orthorhombic AlZnSbTe [Pmc21] by ML-DFT (r2SCAN) => electronic part of the relative permittivity at the r²SCAN level 9
orthorhombic perovskite-type CaZrO3(001) covered by Cd(0001) by ML-r²SCAN+rVV10 with HSE06 band edges => electron barrier height 1.8 eV
Hf3Te2(001)/AgInSe2(110) contact by ML-r²SCAN+rVV10 with HSE06 band edges (remark: this method failed a lab check) => electron barrier height -0.2 eV
Ba23HgMo8O48 [P-1] by ML-r²SCANh => formation energy per atom -2.8 eV atom⁻¹
Pa-3 SrN2O6(100) on I4/m Ga2Te5(101) by ML-r²SCAN+rVV10 (remark: this method failed a lab check) => work of interfacial separation 0.2 J m-2
La3Re2O9 [P-1] by ML-evGW0 => estimated E_gap 1.5 eV
tetragonal silver indium diselenide (AgInSe2) [I-42d], native Se interstitial (Se_i) by ML-DD-RSH-CAM (remark: further charges may be stable) => trap level E_t − E_v (+1/0) 0.4 eV
bilayer NbPd2Te2 by ML-r²SCAN+rVV10 (remark: this method failed a lab check) => interlayer separation energy 0.39 J m-2
Mg2Zn6HgTe4Se5 [Cc] by ML-hybrid DFT (HSE06) => estimated E_gap 2.0 eV
triclinic C6H16Cu2Bi2O12 [P-1] by ML-r²SCAN+rVV10 => bulk modulus 23 GPa
hexagonal Zr5Si3P [P63/mcm], interstitial P diffusion, path: the easiest by ML-r²SCAN on a learned potential's paths => migration energy barrier 1.2 eV
amorphous Ge38Ga8Si33Te21 by ML-r²SCAN+D3 (remark: a learned potential made the glass) => estimated bandgap without tail states 1.3 eV